Properties predicted by machine learning for known or invented materials.

Q: What does ML-r²SCAN+rVV10 give for the Al–La antisite pair in LaAl<sub>2</sub>As<sub>3</sub> [Cmc2<sub>1</sub>, #36] (charge: 0)?
A: The site-exchange energy for two neighboring atoms is 2.56 eV.